Estimates from a network trained on simulations for materials that may not exist

formula & theory & remark & electron injection barrier [eV] \\
\hline
cubic RuSi(100) covered by tetragonal Ti4O5(101) & ML-r2SCAN+rVV10 with HSE06 band edges & this method failed a lab check & 0.47 \\
R-3m PdCoO2(01-12) on R-3m RbHoS2(10-14), fit 2 & ML-r2SCAN+rVV10 with HSE06 band edges & this method failed a lab check; 4f levels left out & 1.66 \\
R32 Ni3Se2(11-20) on Fm-3m PbS(111) & ML-r2SCAN+rVV10 with HSE06 band edges & this method failed a lab check & 0.10 \\
Pm-3m TmMg(111) on P63/mmc BN(0001) & ML-r2SCAN+rVV10 with HSE06 band edges & this method failed a lab check; 4f levels left out & 1.01 \\
rhombohedral MoS2(0001) covered by rhombohedral Ni3Se2(10-11), coincidence cell 2 & ML-r2SCAN+rVV10 with HSE06 band edges & this method failed a lab check & 0.52 \\
P6/mmm TaB2(0001) on R-3c Ga2O3(0001) & ML-r2SCAN+rVV10 with HSE06 band edges & this method failed a lab check & 0.50 \\
I4/mcm Ir3Si(101) on Pnnm FeP2(001) & ML-r2SCAN+rVV10 with HSE06 band edges & this method failed a lab check & 0.75 \\
P63/mmc Ti2GaN(0001) on P63mc AlN(11-20) & ML-r2SCAN+rVV10 with HSE06 band edges & this method failed a lab check & 2.15 \\
tetragonal La2Pd2O5(100) covered by monoclinic Sr2Ru3O10(100) & ML-r2SCAN+rVV10 with HSE06 band edges & this method failed a lab check & 1.52 \\
rock-salt NiO(100) covered by trigonal HfTe2(0001) & ML-r2SCAN+rVV10 with HSE06 band edges & this method failed a lab check & 3.28 \\
orthorhombic BaCO3(100) covered by Fe2P-type Pd2Si(0001) & ML-r2SCAN+rVV10 with HSE06 band edges & this method failed a lab check & 2.85 \\
cubic InP(110) covered by cubic TaIr3(111), coincidence cell 3 & ML-r2SCAN+rVV10 with HSE06 band edges & this method failed a lab check & 0.12 \\
ferroelectric orthorhombic HfO2(100) covered by orthorhombic ScGe(001) & ML-r2SCAN+rVV10 with HSE06 band edges & this method failed a lab check & 1.50 \\
rhombohedral B(10-11) covered by tetragonal Mo2N(001) & ML-r2SCAN+rVV10 with HSE06 band edges & this method failed a lab check & 1.54 \\
trigonal BaMg2Bi2(0001) covered by NiAs-type RhTe(10-10) & ML-r2SCAN+rVV10 with HSE06 band edges & this method failed a lab check & 0.80 \\
B1 MgO(100) covered by cubic YMg(100) & ML-r2SCAN+rVV10 with HSE06 band edges & this method failed a lab check & 1.76 \\
orthorhombic Sr2Si(010) covered by body-centered cubic Mo(110) & ML-r2SCAN+rVV10 with HSE06 band edges & this method failed a lab check & 0.14 \\
cubic RbI(100) covered by cubic YB12(110), coincidence cell 2 & ML-r2SCAN+rVV10 with HSE06 band edges & this method failed a lab check & 2.28 \\
rhombohedral Sb2Te2Se(0001) covered by trigonal PtSe2(0001), coincidence cell 2 & ML-r2SCAN+rVV10 with HSE06 band edges & this method failed a lab check & 0.11 \\
orthorhombic P(010) covered by tetragonal ZrSiSe(001) & ML-r2SCAN+rVV10 with HSE06 band edges & this method failed a lab check & 0.42 \\
Pnma Nb2C(100) on R-3m GaGeTe(0001) & ML-r2SCAN+rVV10 with HSE06 band edges & this method failed a lab check & 0.55 \\
t-HfO2(101) covered by tetragonal CuAl2(101), coincidence cell 2 & ML-r2SCAN+rVV10 with HSE06 band edges & this method failed a lab check & 1.71 \\
hexagonal BaNiO3(10-10) covered by hexagonal ZrNi3(0001) & ML-r2SCAN+rVV10 with HSE06 band edges & this method failed a lab check & 0.50 \\
orthorhombic Sc2Te3(001) covered by hexagonal AuSn(10-10) & ML-r2SCAN+rVV10 with HSE06 band edges & this method failed a lab check & 0.24 \\
orthorhombic inverse perovskite Sr3SiO(010) covered by cubic YPd3(100) & ML-r2SCAN+rVV10 with HSE06 band edges & this method failed a lab check & 0.92 \\
tetragonal AlInP2(001) [zincblende (100)] covered by orthorhombic Y3Ge4(001) & ML-r2SCAN+rVV10 with HSE06 band edges & this method failed a lab check & 1.12 \\
monoclinic NdS2(100) covered by face-centered cubic Rh(100) & ML-r2SCAN+rVV10 with HSE06 band edges & this method failed a lab check; 4f levels left out & -0.22 \\
orthorhombic BiTaO4(010) covered by hexagonal MnSb(10-10) & ML-r2SCAN+rVV10 with HSE06 band edges & this method failed a lab check & 2.24 \\
skutterudite CoSb3(110) covered by cubic FeNi3(110) & ML-r2SCAN+rVV10 with HSE06 band edges & this method failed a lab check & 0.61 \\
rhombohedral MoS2(0001) covered by rutile-type IrO2(101) & ML-r2SCAN+rVV10 with HSE06 band edges & this method failed a lab check & 0.72 \\
hexagonal GaS(0001) covered by body-centered cubic V(100) & ML-r2SCAN+rVV10 with HSE06 band edges & this method failed a lab check & 1.40 \\
cubic Ge(111) covered by monoclinic Ir4Si5(001) & ML-r2SCAN+rVV10 with HSE06 band edges & this method failed a lab check & 0.76 \\